Cu2CdSiSe4 in Pmn21, Co on Cu's site
functional: ML-HSE06
remark: further charges may be stable
transition level ε(+/0) measured from the VBM: 1.0 eV

cubic Tm2O3, O(i) defect
functional: ML-HSE06
remark: further charges may be stable; 4f levels left out
transition level ε(+/0) measured from the VBM: 0.6 eV